# Predictions of a model fitted to DFT for possibly hypothetical materials (not first-principles results)

formula, space group, case, functional, remark, formation energy with Fermi level at valence band top (charge 0) [eV]
SrBi2O4, C2/m, "Mg on Bi's site, in the growth that favours it most", ML-r²SCAN+rVV10 with HSE06 band edges, further charges may be stable, 2.1
sodium metaphosphate (NaPO3), P-1, "magnesium-on-sodium substitution, in the growth that favours it most", ML-r²SCAN with HSE06 band edges, further charges may be stable, 2.9
Bi15V16SbO64, I-4m2, "aluminum-on-vanadium substitution, in the growth that favours it most", ML-r²SCAN with HSE06 band edges, further charges may be stable, 2.6
Cs2Te3, Pnma, "hydrogen interstitial defect, in the growth that favours it most", ML-r²SCAN+rVV10 with HSE06 band edges, further charges may be stable, 1.5
Ca2HgSrS4, I-42m, "mercury vacancy, in the growth that favours it most", ML-r²SCAN+rVV10 with HSE06 band edges, further charges may be stable, 2.3
InGaP2, R3m, "nickel-on-gallium substitution, in the growth that favours it most", ML-r²SCAN with HSE06 band edges, further charges may be stable, 1.8
Zn3Te2Se, Cmm2, "O on Se's site, in the growth that favours it most", ML-r²SCAN with HSE06 band edges, further charges may be stable, 1.2
Mg2GeSiP4, I-4, "carbon-on-phosphorus substitution, in the growth that favours it most", ML-r²SCAN with HSE06 band edges, further charges may be stable, 3.1
ZnSb2O4, P42/mbc, "Tm on Zn's site, in the growth that favours it most", ML-r²SCAN with HSE06 band edges, further charges may be stable, 2.2
Cs4ZnAs2, R-3m, "antisite arsenic on the zinc sublattice, in the growth that favours it most", ML-r²SCAN+rVV10 with HSE06 band edges, further charges may be stable, 0.6
BiSb3Se6, Pmc2_1, "bismuth vacancy, in the growth that favours it most", ML-r²SCAN+rVV10 with HSE06 band edges, further charges may be stable, 1.2
MgIn2SnP4, I-42m, "hafnium-on-tin substitution, in the growth that favours it most", ML-r²SCAN+rVV10 with HSE06 band edges, further charges may be stable, 1.4
CsGaTe2, P6_3mc, "tellurium vacancy, in the growth that favours it most", ML-r²SCAN with HSE06 band edges, further charges may be stable, 1.4
tetraaluminium tricarbide (Al4C3), R-3m, "nickel-on-aluminum substitution, in the growth that favours it most", ML-r²SCAN with HSE06 band edges, further charges may be stable, 3.4
dirhodium trioxide(II), -, "tellurium-on-oxygen substitution, in the growth that favours it most", ML-r²SCAN with HSE06 band edges, further charges may be stable, 3.6
SrTaF7, P2_1/m, "tungsten-on-tantalum substitution, in the growth that favours it most", ML-r²SCAN with HSE06 band edges, further charges may be stable, 0.1